Si54N41H5 glass (2.273 g/cm3) was studied in ML-r²SCAN (remark: a learned potential made the glass), where its ε(0) equals 9.7.
A neutral missing O atom in cubic cesium protactinium oxide (CsPa3O8) (Pm-3m) (in the oxygen-rich limit) was studied in ML-r²SCAN, where its defect formation energy equals 5.49 eV.
Within ML-r²SCAN, orthorhombic cesium thorium fluoride (Cs2ThF6) (Immm) is found to have a hole effective mass mh* of 10.0 m0.
Within ML-r²SCAN, monoclinic Cd3CsNdO30P10 (P2_1) is found to have a modulus of rigidity of 26.5 GPa.
the junction between AgTa0.5Nb0.5O3 and lead metagermanate, (001) orientation, at the in-plane lattice constant of PbHf0.25Ti0.75O3 was studied in an ML model of a dielectric-dependent hybrid + SOC (remark: this method failed a lab check), where its conduction band offset Ec(PbGeO3) − Ec(AgTa0.5Nb0.5O3) equals -1.69 eV.
cubic AsK3Se3 (P2_13) was studied in ML-HSE, where its estimated VBM–CBM gap equals 3.07 eV.
monoclinic BGeS2Te2 (Cc) was studied in ML-r2SCAN and r2SCAN+rVV10, where its static relative permittivity equals 10.1.
Within ML-r²SCAN, the (201) surface of Sm2Be2GeO7 (P-421m) (remark: 4f levels left out) is found to have a valence band maximum below the vacuum level of 6.15 eV.
Within ML-r2SCAN+rVV10, monoclinic C8H7KO2S (Pc) is found to have a CBM effective mass of 4.8 m0.
Ba3Ge4B6O20 (P2) (at 300 K) was studied in ML-r²SCAN, where its lattice contribution to thermal conductivity in the isotopically pure limit equals 2.24 W/m·K.
74ZnO–18TeO2–8SiO2 glass (mol%) was studied in ML-r2SCAN+rVV10 (remark: a learned potential made the glass), where its Young modulus equals 75 GPa.
Within ML-r²SCAN, triclinic TiVO4F·H2O (P1) is found to have an estimated VBM–CBM gap of 2.55 eV.
lanthanum niobate (110)/strontium titanate (100) was studied in ML-r2SCAN+rVV10 with HSE06 band edges, where its valence band offset Ev(LaNbO4) − Ev(SrTiO3) equals -0.31 eV.
Within ML-r2SCAN+rVV10, Zn2Be8Se7S3 (P1) is found to have a CBM effective mass of 0.45 m0.
orthorhombic As3RhSi3 (Pbam) was studied in ML-r²SCAN, where its average LTC at 300 K excluding isotope scattering, from r2SCAN Boltzmann transport calculations equals 24.2 W/m·K.
tetragonal V-Mo-Cu compound VMoCu (P4/nmm) was studied in ML-DFT-LDA, where its modulus of rigidity equals 84 GPa.
the 1L MoSi2N4/Ta2Se interface was studied in ML-r2SCAN+rVV10, where its rigid work of separation equals 0.34 J m-2.
Within ML-r2SCAN+rVV10, the VRbAs2Se6 bilayer (remark: this method failed a lab check) is found to have an ideal work of separation of 0.277 J m-2.
Within ML-r²SCAN, triclinic C11H16N2O3 (P-1) is found to have a static relative permittivity of 3.96.
Within ML-r²SCAN, a-HfSiO4 covered by TaLa (remark: a learned potential made the glass) is found to have an unrelaxed work of adhesion of 2.25 J m-2.
Within ML-r2SCAN+rVV10, triclinic yttrium iridium sulfide (YIrS3) (P-1) is found to have a formation enthalpy of -1.36 eV/atom.
the junction between In0.4375Al0.5625As0.875P0.125 and AlAs0.25Sb0.75, (001) orientation, at the in-plane lattice constant of In0.875Al0.125As was studied in ML-HSE06 + SOC (remark: this method failed a lab check), where its conduction band offset Ec(AlAs0.25Sb0.75) − Ec(In0.4375Al0.5625As0.875P0.125) equals 0.50 eV.
Within ML-r2SCAN+rVV10, 59B2O3–41Nb2O5 glass (mol%) (remark: a learned potential made the glass) is found to have a density (d) of 3.15 g/cm^3.
monoclinic ScPS4 (scandium thiophosphate) (C2/c) was studied in ML-r2SCAN and r2SCAN+rVV10, where its optical permittivity ε_opt equals 5.27.